| compound | symmetry | system | theory | result |
|---|---|---|---|---|
| 1L-ZrNCl supported on TaSe2 | - | - | ML-r2SCAN+rVV10 | ideal work of separation (unrelaxed) 0.23 J/m² |
| Cs3RbN8O6(011) surface | Pma2 | from the bulk band edges | ML-HSE06 | valence band maximum below the vacuum level 5.52 eV |